Predictions of a model fitted to DFT for materials that may not exist:

Calculations on amorphous gallium-silicon-hydrogen (10 at.% Ga, 62 at.% Si and 28 at.% H, ρ = 1.978 g/cm³) with ML-DFT-r2SCAN (remark: a learned potential made the glass) yield a static dielectric constant of 12.6.

With ML-DFT-r2SCAN, we obtain for amorphous antimony-tellurium-selenium-sulfur (23 at.% Sb, 13 at.% Te, 38 at.% Se and 26 at.% S) (remark: a learned potential made the glass) a static dielectric constant of 21.2.